Rough figures, taken from calculations and perturbed at random

alpha-Al2O3 (R-3c), Ga_Al-O_i complex; approximate HSE06; binding energy with pair and constituents neutral 0.37 eV
SiC (F-43m), As migration by the vacancy mechanism, 3C, on Si's site, paired with a vacancy of Si, charge +1; approximate r2SCAN (remark: In r2SCAN the search met a form with two or more host atoms on other elements' sites, 2.7 eV under the path's top; The program warned of excitonic_instability at the lowest form or on the highest hop, so an electronic state may not be the lowest; At the highest saddle the closed shell isn't the lowest electronic state; If the spin changes on the way, to 2 unpaired electrons, the barrier in r2SCAN could be as low as 5.59 eV; If the spin changes on the way, to 2 unpaired electrons, the barrier in HSE06 could be as low as 6.25 eV); migration barrier (in all three dimensions) 6.61 eV
HfO2 (Pca21), Sr occupying one Hf site paired with Ta occupying one Hf site at nearest-neighbour distance; approximate HSE06 (remark: some electrons of Sr_Hf–Ta_Hf(-5) may be the host's own; Sr_Hf–Ta_Hf(-5) may not be converged; some electrons of Ta_Hf(-3) may be the host's own); defect-pair binding energy for Sr_Hf(-2) + Ta_Hf(-3) → Sr_Hf–Ta_Hf(-5) -0.39 eV
h-BN, Al on B's site next to O on N's site; approximate HSE06; E_B (neutral) 2.25 eV
silicon, complex of a Pt atom occupying a Si site and Se replacing a Si atom; approximate HSE06; Fermi-level-dependent binding energy at mid-gap 1.05 eV
wurtzite GaN, one F atom in an interstitial position and a single Ca atom replacing Ga side by side; approximate HSE06 (remark: Ca_Ga–F_i can rearrange into a lower defect; F_i can rearrange into a lower defect); binding energy (positive if they attract) (Fermi level at mid-gap) 0.54 eV